crystal  space group  method  result
KMoF4  P21/c  ML-HSE  optical permittivity ε_opt 2.2
calcium orthostannate  Pmc21  ML-HSE  optical permittivity ε_opt 3.5
BaGe2B2O8  Pnma  ML-HSE  optical permittivity ε_opt 2.8
Sr(OH)Br·4H2O  P-1  ML-r²SCAN  electronic dielectric permittivity ε_el (r2SCAN meta-GGA) 2.5